Estimated by a model fitted to DFT

The Te–Hf complex (Te_O–Hf_Ti) in tetragonal SrTiO3 was studied in estimated HSE, where its pair binding energy for Hf_Ti^× + Te_O^•••••• → (Hf_Ti–Te_O)^•••••• (positive means attraction) equals 0.07 eV. The N–Be complex (N_O–Be_In) in bixbyite In2O3 (Ia-3, cubic) was studied in surrogate HSE, where its pair binding energy for Be_In′ + N_O^•• → (Be_In–N_O)^• (positive means attraction) equals 2.08 eV. Within ML-HSE, the Y–Mg complex (Y_Al–Mg_La) in rhombohedral perovskite LaAlO3 is found to have a pair binding energy for Mg_La^× + Y_Al^× → (Mg_La–Y_Al)^× (positive means attraction) of 0.67 eV. Within estimated HSE, the Re–B complex (Re_Ga–B_Ga) in GaAs is found to have a pair binding energy for B_Ga^× + Re_Ga^• → (B_Ga–Re_Ga)^• (positive means attraction) of 0.02 eV. The Nb–Mg complex (Nb_Sn–Mg_Sn) in rutile SnO2 was studied in ML-estimated HSE, where its pair binding energy for Mg_Sn′′ + Nb_Sn^• → (Mg_Sn–Nb_Sn)′ (positive means attraction) equals 1.39 eV. Within surrogate HSE, the Li–H complex (Li_i–H_i) in Si is found to have a pair binding energy for H_i′ + Li_i^• → (H_i–Li_i)^× (positive means attraction) of 1.09 eV. The Hf–Cu complex (Hf_Si–Cu_Si) in α-quartz SiO2 (P3_221, trigonal) was studied in estimated HSE, where its pair binding energy for Cu_Si′ + Hf_Si^× → (Cu_Si–Hf_Si)′ (positive means attraction) equals 0.93 eV. Within ML-HSE, Ga on O's site next to Sc on Mg's site in MgO (Fm-3m) is found to have a pair binding energy for Ga_O^••• + Sc_Mg^• → (Ga_O–Sc_Mg)^•••• (positive means attraction) of -1.17 eV. Within ML-predicted HSE, the S–Ge complex (S_N–Ge_B) in cubic BN is found to have a pair binding energy for Ge_B′ + S_N^• → (Ge_B–S_N)^× (positive means attraction) of 1.61 eV. Within surrogate HSE, Cl on Sb's site next to Nb on Ga's site in zinc-blende GaSb (F-43m) is found to have a pair binding energy for Cl_Sb^× + Nb_Ga^× → (Cl_Sb–Nb_Ga)^× (positive means attraction) of 0.54 eV. Within ML-HSE, the vacancy–Fe complex (v_Al–Fe_Al) in AlN is found to have a pair binding energy for neutral defects (positive means attraction) of 0.27 eV. Within ML-HSE, the Ta–Ba complex (Ta_Zr–Ba_Zr) in monoclinic ZrO2 is found to have a pair binding energy for neutral defects (positive means attraction) of 3.25 eV. Within ML-predicted HSE, the N–La complex (N_O–La_Ti) in anatase (TiO2) is found to have a pair binding energy for La_Ti′ + N_O^••••• → (La_Ti–N_O)^•••• (positive means attraction) of 0.59 eV. Within estimated HSE, the O–Al complex (O_i–Al_C) in 4H-SiC is found to have a pair binding energy for Al_C^•• + O_i^• → (Al_C–O_i)^••• (positive means attraction) of 2.04 eV. Within ML-predicted HSE, the Cu–Sn complex (Cu_i–Sn_In) in InP is found to have a pair binding energy for Sn_In^• + Cu_i^• → (Sn_In–Cu_i)^•• (positive means attraction) of -0.32 eV. Within estimated HSE, Zr on Cu's site next to interstitial Ni in Cu2O (Pn-3m) is found to have a pair binding energy for Zr_Cu^• + Ni_i^× → (Zr_Cu–Ni_i)^• (positive means attraction) of 0.29 eV. Within ML-predicted HSE, the Y–Ta complex (Y_Sn–Ta_Sn) in α-SnO (P4/nmm, tetragonal) is found to have a pair binding energy for E_F = E_v + E_g/2 (positive means attraction) of -0.16 eV. The Ni–In complex (Ni_i–In_Ge) in Ge was studied in surrogate HSE, where its pair binding energy for E_F = E_v + E_g/2 (positive means attraction) equals 0.08 eV. The Y–Ga complex (Y_Si–Ga_Si) in β-Si3N4 was studied in ML-predicted HSE, where its pair binding energy for E_F = E_v + E_g/2 (positive means attraction) equals -0.72 eV. The Y–Cl complex (Y_Zn–Cl_O) in ZnO was studied in ML-predicted HSE, where its pair binding energy for neutral defects (positive means attraction) equals -0.66 eV. Within estimated HSE, the vacancy–Al complex (v_W–Al_W) in 2H-WS2 (P6_3/mmc, hexagonal) is found to have a pair binding energy for Al_W′′ + v_W′ → (Al_W–v_W)′′′ (positive means attraction) of 0.41 eV. A substitutional vanadium atom adjacent to a substitutional Ag atom in C (Fd-3m, cubic) was studied in surrogate HSE, where its pair binding energy for Ag_C^× + vanadium_C^• → (Ag_C–vanadium_C)^• (positive means attraction) equals 3.89 eV. The O–Al complex (O_i–Al_In) in CuAu-I ordered In0.5Ga0.5As (P-4m2, tetragonal) (ordered alloy phase) was studied in ML-HSE, where its pair binding energy for p-type limit, E_F = E_v (positive means attraction) equals 0.43 eV. Fe on Hf's site next to S on O's site in monoclinic HfO2 (P21/c) was studied in ML-estimated HSE, where its pair binding energy for Fe_Hf′ + S_O^•••• → (Fe_Hf–S_O)^••• (positive means attraction) equals 2.29 eV. The Si–Ca complex (Si_O–Ca_In) in InGaZnO4 (P2/m, monoclinic) (ordered alloy phase) was studied in ML-HSE, where its pair binding energy for Ca_In′ + Si_O^•• → (Ca_In–Si_O)^• (positive means attraction) equals 1.12 eV. Within ML-HSE, an iron atom occupying an yttrium lattice site neighboring a manganese atom occupying an yttrium lattice site in cubic yttria is found to have a pair binding energy for Fe_Y′ + Mn_Y′ → (Fe_Y–Mn_Y)′′ (positive means attraction) of 0.04 eV. Cd on Hf's site next to Cd on Si's site in HfSiO4 (I41/amd) was studied in ML-HSE, where its pair binding energy for neutral defects (positive means attraction) equals 0.99 eV. The Na–C complex (Na_Ga–C_Ga) in β-Ga2O3 was studied in ML-predicted HSE, where its pair binding energy for C_Ga^• + Na_Ga′′ → (C_Ga–Na_Ga)′ (positive means attraction) equals 1.54 eV. Within ML-estimated HSE, the Y–As complex (Y_La–As_La) in hexagonal La2O3 is found to have a pair binding energy for neutral defects (positive means attraction) of 0.16 eV. The vacancy–Zr complex (v_O–Zr_O) in ordered Hf0.5Zr0.5O2 (Pc, monoclinic) (ordered alloy phase) was studied in ML-estimated HSE, where its pair binding energy for Zr_O′ + v_O^× → (Zr_O–v_O)′ (positive means attraction) equals 1.21 eV. The Se–Hf complex (Se_Te–Hf_Cd) in CdTe was studied in ML-predicted HSE, where its pair binding energy for Hf_Cd^× + Se_Te^× → (Hf_Cd–Se_Te)^× (positive means attraction) equals 0.24 eV. Within ML-HSE, the vacancy–Se complex (v_O–Se_N) in Si2N2O (Cmc2_1, orthorhombic) is found to have a pair binding energy for p-type limit, E_F = E_v (positive means attraction) of -0.97 eV.